# Properties predicted by machine learning for known or invented materials (not calculations)

Q: What does ML-DFT (r2SCAN) give for Al₅Au₆Sn (space group Immm)?
A: The free-carrier plasma frequency is 6.67 eV.

Task: estimate the ML-DFT (r2SCAN) result for CaGe2O5 (space group P-1).
Answer: average linear thermal expansivity at room temperature 8.0 ×10⁻⁶ K⁻¹

Q: What does ML-r2SCAN+rVV10 give for amorphous Si44Na38P18 oxide (remark: a learned potential made the glass)?
A: The gravimetric density is 2.39 g/cc.

Task: estimate the ML-r2SCAN+rVV10 result for Ba₂Zr₃Nb₃Bi₈ (space group I4/mmm).
Answer: enthalpy of formation -0.50 eV per atom